formula & space group & case & functional & remark & ionisation energy [eV] \\
\hline
Ca$_{7}$PbSe$_{6}$S$_{2}$ (103) & P4/mmm, tetragonal & - & ML-r2SCAN+rVV10 & - & 4.4 \\
BaLu$_{6}$Be$_{3}$Nb$_{2}$SbO$_{18}$ (111) & P1, triclinic & - & ML-r2SCAN & - & 3.5 \\
LiFe3Ag2Se6 & P-4 & (001) surface & ML-r2SCAN & - & 5.7 \\
NaLi$_{5}$Cu$_{4}$Zn$_{5}$Sn$_{4}$SiS$_{20}$ (103) & I$\bar{4}$, tetragonal & - & ML-r2SCAN & - & 5.1 \\
Sr$_{5}$Ge$_{2}$N$_{6}$ (001) & P2$_{1}$2$_{1}$2$_{1}$, orthorhombic & - & ML-r2SCAN & - & 2.2 \\
Zn$_{5}$Si$_{2}$N$_{6}$ (001) & C2/c, monoclinic & - & ML-r2SCAN & - & 4.7 \\
Ba3Ca2Ge2N6 & C2/c & (11-1) surface & ML-r2SCAN & - & 2.2 \\
Nd$_{2}$Ta$_{2}$O$_{7}$I$_{2}$ (100) & C2/m, monoclinic & - & ML-r2SCAN & 4f levels left out & 6.7 \\
Hg$_{8}$Ca$_{7}$MgO$_{16}$ (120) & C2/m, monoclinic & - & ML-r2SCAN & - & 5.2 \\
ZnCuSiO$_{4}$ (11$\bar{2}$0) & R$\bar{3}$, rhombohedral & - & ML-r2SCAN+U & - & 7.0 \\
LiH$_{5}$B$_{3}$O$_{4}$ (001) & P2$_{1}$/c, monoclinic & - & ML-r2SCAN+rVV10 & - & 6.8 \\
Ga2Bi2SbPO11 & Cm & (11-3) surface & ML-r2SCAN & - & 6.7 \\
ScSbSe$_{3}$ (001) & Pnma, orthorhombic & - & ML-r2SCAN & - & 5.7 \\
BaYNiO$_{2}$(BO$_{3}$) & P4bm, tetragonal & (100) face & ML-r2SCAN & - & 5.1 \\
BiSbS$_{3}$ (100) & Pna2$_{1}$, orthorhombic & - & ML-r2SCAN & - & 5.7 \\
Tl2HgSnSe4 & I-42m & (110) surface & ML-r2SCAN & - & 4.7 \\
NiPdSe3O8 & P3m1 & (11-20) surface & ML-r2SCAN & - & 6.0 \\
NaAlH4 & P21/c & (10-2) surface & ML-r2SCAN & - & 6.5 \\
Li$_{10}$Zn$_{4}$O$_{9}$ (101) & P4$_{2}$/nmc, tetragonal & - & ML-r2SCAN & - & 4.3 \\
LuSc3Te6 & P21/m & (20-3) surface & ML-r2SCAN+rVV10 & - & 5.3 \\
LuCuB$_{5}$O$_{10}$ (011) & Ibam, orthorhombic & - & ML-r2SCAN & - & 7.0 \\
CaScCF & Pmmn & (001) surface & ML-r2SCAN & - & 2.5 \\
Mn$_{13}$La$_{2}$I$_{24}$ (122) & Pmmn, orthorhombic & - & ML-r2SCAN+U+rVV10 & - & 5.0 \\
Zn$_{31}$SnO$_{16}$S$_{16}$ (130) & C2, monoclinic & - & ML-r2SCAN & - & 5.4 \\